Estimated by a model fitted to DFT

With ML-r²SCAN+rVV10, we obtain for Fm-3m holmium arsenide (100) grown on R-3 Mo<sub>3</sub>Te<sub>4</sub> (11-20) a work of separation of 0.62 J/m².
With ML-r²SCAN+rVV10, we obtain for Fm-3m scandium monosulfide (100) grown on Pbca hafnium oxide (010) (remark: this method failed a lab check: work of separation) a work of separation of 2.03 J/m².
Calculations on P4/nmm BaHfN2(001) on F-43m GaSb(100) with ML-r²SCAN+rVV10 yield a work of separation of 1.35 J/m².
Calculations on Fd-3m LiGa (110) grown on Fm-3m lead (111) with ML-r²SCAN+rVV10 yield a work of separation of 1.04 J/m².
Calculations on copper (111) deposited on Zr-terminated zirconium tin carbide (0001) with ML-r²SCAN+rVV10 (remark: this method has passed no lab check, and failed one on pairs that react) yield a work of separation of 3.77 J/m².
Calculations on Pm-3m TmTl (111) grown on R-3m PtCoO<sub>2</sub> (0001) with ML-r²SCAN+rVV10 yield a work of separation of 4.86 J/m².
With ML-r²SCAN+rVV10, we obtain for P4<sub>2</sub>/mnm molybdenum dioxide (001) grown on P4/nmm TaMoN (001) a work of separation of 1.99 J/m².
Calculations on P-3m1 Co2AlSi2(0001) on R3m InSe(0001) with ML-r²SCAN+rVV10 (remark: this method failed a lab check: work of separation) yield a work of separation of 0.35 J/m².
Calculations on P2<sub>1</sub>3 cobalt monosilicide (100) grown on Pm-3m LaPd<sub>3</sub> (110) with ML-r²SCAN+rVV10 yield a work of separation of 3.18 J/m².
Calculations on P6<sub>4</sub>22 tantalum disilicide (10-11) grown on Fm-3m terbium nitride (100) with ML-r²SCAN+rVV10 (remark: this method failed a lab check: work of separation) yield a work of separation of 2.56 J/m².
Calculations on Fm-3m titanium nitride (100) grown on I4/mmm NbPd<sub>3</sub> (112) with ML-r²SCAN+rVV10 yield a work of separation of 2.16 J/m².
With ML-r²SCAN+rVV10, we obtain for Pnma Cr3C(010) on I4/mmm TaNi2(001) a work of separation of 5.26 J/m².
With ML-r²SCAN+rVV10, we obtain for I4/mcm ditungsten boride (001) grown on P4mm barium titanate (100) (remark: this method failed a lab check: work of separation) a work of separation of 4.06 J/m².
With ML-r²SCAN+rVV10, we obtain for Pnma platinum monogermanide (101) grown on I4/mcm dizirconium silicide (211) a work of separation of 3.24 J/m².
With ML-r²SCAN+rVV10, we obtain for Pm-3m LaMg (110) grown on Pnma calcium zirconate (010) (remark: this method failed a lab check: work of separation) a work of separation of 1.4 J/m².
Calculations on Pnnm platinum digermanide (110) grown on Pnma SrNbO<sub>3</sub> (010) with ML-r²SCAN+rVV10 yield a work of separation of 1.35 J/m².
With ML-r²SCAN+rVV10, we obtain for Pm-3m TiRu (110) grown on I-42d cadmium tin arsenide (110) (remark: this method failed a lab check: work of separation) a work of separation of 2.59 J/m².
With ML-r²SCAN+rVV10, we obtain for Cmce gallium (100) grown on Pm-3m PrHg (100) a work of separation of 2.44 J/m².
With ML-r²SCAN+rVV10, we obtain for Cmmm Ta5B6(010) on I4/mmm MoSi2(101) a work of separation of 4.73 J/m².
With ML-r²SCAN+rVV10, we obtain for Im-3m tungsten (100) grown on P6<sub>3</sub>/mmc Zr<sub>2</sub>InN (0001) a work of separation of 4.61 J/m².
With ML-r²SCAN+rVV10, we obtain for Fm-3m potassium chloride (110) grown on C2/c tantalum pentoxide (100) a work of separation of 0.45 J/m².
With ML-r²SCAN+rVV10, we obtain for I4/mcm dimolybdenum boride (101) grown on P6/mmm niobium diboride (11-20) a work of separation of 4.21 J/m².
Calculations on a CaZnF4(001)/Ag2BaSnSe4(001) junction with ML-r²SCAN+rVV10 yield a work of separation of 0.5 J/m².
Calculations on Fm-3m thorium mononitride (100) grown on P6<sub>3</sub>/mmc beryllium (0001) with ML-r²SCAN+rVV10 yield a work of separation of 2.28 J/m².